Compound  Theory  Remark  E_form [eV/atom]
amorphous Si76Ir24 oxynitride with 51% N  ML-r2SCAN+rVV10  a learned potential made the glass  -1.72
Pb24Ge43As33 glass (at.%)  ML-r2SCAN+rVV10  a learned potential made the glass  0.05
amorphous B67P13Zr16Ta4  ML-r²SCAN  a learned potential made the glass  -0.33
(In2O3)0.575(SnO2)0.315(ZrO2)0.11 glass  ML-r2SCAN+rVV10  a learned potential made the glass  -1.92
amorphous Ni47P21Ta28W4  ML-r²SCAN  a learned potential made the glass  -0.38
amorphous Ta69Fe24Si7 oxide  ML-r2SCAN+rVV10  a learned potential made the glass  -2.88
P10Te78Se12 glass (at.%)  ML-r2SCAN+rVV10  a learned potential made the glass  0.13
Zn44In10Se12S34 glass (at.%)  ML-r2SCAN+rVV10  a learned potential made the glass  -0.72